Estimated by a model fitted to DFT

We ran surrogate r2SCAN+rVV10 on Fm-3m Ag(111) on P4/nmm CaHCl(001) (remark: this method failed a lab check: work of separation) and found that its work of separation W$_{sep}$ is 0.4 J m-2.

When the CaSe (100) (Fm$\bar{3}$m)/ZnSe (110) (F$\bar{4}$3m) interface is calculated with surrogate r2SCAN+rVV10, the work of separation W$_{sep}$ is 0.3 J m-2.

We ran surrogate r2SCAN+rVV10 on R-3 Mo3Te4(01-12) on P-3m1 MgI2(0001) (remark: this method failed a lab check: work of separation) and found that its work of separation W$_{sep}$ is 0.2 J m-2.

When P63/mmc Ru2B3(10-12) on R-3m CuInO2(01-12) is calculated with surrogate r2SCAN+rVV10 (remark: this method failed a lab check: work of separation), the work of separation W$_{sep}$ is 1.8 J m-2.

We ran surrogate r2SCAN+rVV10 on the SrO (100) (Fm$\bar{3}$m)/Sr$_2$ZnN$_2$ (001) (I4/mmm) interface and found that its work of separation W$_{sep}$ is 0.4 J m-2.

When a film of Ni (001) on SiC (11$\bar{2}$0) (4H structure) is calculated with surrogate r2SCAN+rVV10 (remark: this method failed its lab check), the work of separation W$_{sep}$ is 3.8 J m-2.

We ran surrogate r2SCAN+rVV10 on the NbIr (101) (P4/mmm)/BaPd (010) (Cmcm) interface and found that its work of separation W$_{sep}$ is 1.9 J m-2.

We ran surrogate r2SCAN+rVV10 on Im-3m Nb(110) on Pm-3m ScPt3(110) and found that its work of separation W$_{sep}$ is 5.1 J m-2.

When the LaPb$_3$ (111) (Pm$\bar{3}$m)/Ti$_3$AlC (111) (Pm$\bar{3}$m) interface is calculated with surrogate r2SCAN+rVV10, the work of separation W$_{sep}$ is 2.3 J m-2.

We ran surrogate r2SCAN+rVV10 on the WB (001) (I4$_1$/amd)/HfS$_2$ (0001) (P$\bar{3}$m1) interface (remark: this method failed a lab check: work of separation) and found that its work of separation W$_{sep}$ is 0.6 J m-2.

When the Ti$_3$AlC$_2$ (0001) (P6$_3$/mmc)/Zr$_2$Ni (101) (I4/mcm) interface is calculated with surrogate r2SCAN+rVV10, the work of separation W$_{sep}$ is 3.5 J m-2.

We ran surrogate r2SCAN+rVV10 on In(101) on LiGaO2(010) (β-NaFeO2 structure) (remark: this method failed a lab check: a work of adhesion's change between two substrates) and found that its work of separation W$_{sep}$ is 0.9 J m-2.

When the Nb$_3$Te (100) (Pm$\bar{3}$n)/BaSe (100) (Fm$\bar{3}$m) interface is calculated with surrogate r2SCAN+rVV10 (remark: this method failed a lab check: work of separation), the work of separation W$_{sep}$ is 1 J m-2.

We ran surrogate r2SCAN+rVV10 on Pnma SnSe(100) on P-3m1 ThCu2P2(0001) and found that its work of separation W$_{sep}$ is 0.7 J m-2.

We ran surrogate r2SCAN+rVV10 on P-6m2 TaN(10-10) on Pm-3m PrMg(100) and found that its work of separation W$_{sep}$ is 2.7 J m-2.

We ran surrogate r2SCAN+rVV10 on a film of Nb (110) on Nb$_2$C (0001) (anti-CdI2 structure) (remark: this method has passed no lab check, and failed one on pairs that react) and found that its work of separation W$_{sep}$ is 5.1 J m-2.

When the TbMg (111) (Pm$\bar{3}$m)/MgF$_2$ (101) (P4$_2$/mnm) interface is calculated with surrogate r2SCAN+rVV10 (remark: this method failed a lab check: work of separation), the work of separation W$_{sep}$ is 1.1 J m-2.

When the Zr$_5$Ge$_3$ (10$\bar{1}$0) (P6$_3$/mcm)/CsCl (100) (Pm$\bar{3}$m) interface is calculated with surrogate r2SCAN+rVV10 (remark: this method failed a lab check: work of separation), the work of separation W$_{sep}$ is 1 J m-2.

When a film of Co (0001) on ZrO$_2$ (100) (polar orthorhombic hafnia structure) is calculated with surrogate r2SCAN+rVV10 (remark: this method failed a lab check: a work of adhesion's change between two substrates), the work of separation W$_{sep}$ is 1.5 J m-2.

We ran surrogate r2SCAN+rVV10 on the La$_2$BiO$_2$ (101) (I4/mmm)/FeCo (110) (Pm$\bar{3}$m) interface and found that its work of separation W$_{sep}$ is 2.1 J m-2.

When Pm-3m KZnF3(110) on Pnma ThS2(011) is calculated with surrogate r2SCAN+rVV10, the work of separation W$_{sep}$ is 1.5 J m-2.

When the ZrIr$_3$ (100) (Pm$\bar{3}$m)/MgIn$_2$S$_4$ (100) (Fd$\bar{3}$m) interface is calculated with surrogate r2SCAN+rVV10 (remark: this method failed a lab check: work of separation), the work of separation W$_{sep}$ is 2.5 J m-2.

We ran surrogate r2SCAN+rVV10 on the NbRh$_3$ (110) (Pm$\bar{3}$m)/NaErS$_2$ (10$\bar{1}$4) (R$\bar{3}$m) interface (remark: this method failed a lab check: work of separation) and found that its work of separation W$_{sep}$ is 1.8 J m-2.

We ran surrogate r2SCAN+rVV10 on the ZrRh$_3$ (100) (Pm$\bar{3}$m)/KF (100) (Fm$\bar{3}$m) interface (remark: this method failed a lab check: work of separation) and found that its work of separation W$_{sep}$ is 0.9 J m-2.